Source of all values: a machine-learned model estimating the named method's output, not calculations or measurements. Some random noise has been added.

In surrogate HSE06, the trapping energy (energy released when the neutral cluster binds one more neutral interstitial) associated with the defect in germanium made by adding the B_i defect to a cluster of four Ga substituted next to a vacancy is 4.8 eV.
The pairing energy (isolated neutral defects minus neutral pair, positive if bound) obtained with surrogate HSE06 for the 1NN complex of Se at a site normally held by Si with an extra Au atom between lattice sites in Si (Fd-3m) is 0.91 eV.
What does surrogate HSE06 give for the pair binding strength (energy by which the neutral pair lies below its separate neutral constituents) of the 1NN complex of a single Cu interstitial with substitutional In on the Si site in Si? 1.69 eV.
At the surrogate HSE06 level, the binding energy of the added interstitial for one Sc atom in an interstitial position bound to the dopant-decorated vacancy TeV in silicon (remark: all defects neutral) is 3.1 eV.
The surrogate HSE06 data give the trap binding energy (last interstitial only, all species neutral, positive if trapped) for the Nb interstitial held at a vacancy with four Se on neighbouring lattice sites in Si (Fd-3m) as 0.45 eV.
For SiGe, ordered as zinc blende (the real alloy is random) containing the Pd-on-Ge substitution and the Al_Si substitutional defect as nearest neighbours, the binding energy (drop in energy from two distant neutral defects to one neutral pair) expected from surrogate HSE06 is 0.56 eV.
The total binding energy for a monovacancy with two S and two Be substituted in its first shell in Si (remark: all defects neutral), according to surrogate HSE06, is about 8.88 eV.
The value we adopt for the surrogate HSE06 interstitial-to-cluster binding energy of interstitial N added to the vacancy-dopant cluster SiV in germanium (remark: all defects neutral) is 3.81 eV.
Method: surrogate HSE06; property: neutral-pair binding energy (positive when the pair is more stable than its separate neutral parts); structure: Re occupying one Ge site and one Sc atom in an interstitial position in adjacent positions in the SiGe lattice; value: about 2.2 eV.
In surrogate HSE06, the pair dissociation energy (energy needed to split the neutral pair into isolated neutral defects) associated with the 1NN complex of a single N interstitial with the Sr_Ge substitutional defect in SiGe, ordered as zinc blende (the real alloy is random) is 2.87 eV.
Evaluating the pair dissociation energy (energy needed to split the neutral pair into isolated neutral defects) for an extra Zr atom between lattice sites immediately neighbouring the Zn-on-Si substitution in SiGe (F-43m) with surrogate HSE06 gives about 2.32 eV.
Going by surrogate HSE06, the pair binding energy (neutral charge states, negative if unbound) for a pair of adjacent defects in SiGe, ordered as zinc blende (the real alloy is random) comprising vanadium substituting for Ge and an interstitial Mn atom should be 1.8 eV.
The surrogate HSE06 value of the stepwise interstitial binding energy for an extra C atom between lattice sites added to a complex of one vacancy and one As on adjoining lattice sites in silicon (remark: all defects neutral) is 4.6 eV.
What does surrogate HSE06 give for the binding energy (energy released when two neutral defects form a neutral pair) of the As-on-Si substitution in the first coordination shell of Ba substituting for Si in SiGe (F-43m)? 1.0 eV.
If surrogate HSE06 is used for the 1NN complex of one Sr atom in place of a host Ge atom with a single Cr interstitial in SiGe, the resulting binding energy (energy released when two neutral defects form a neutral pair) is about 2.5 eV.
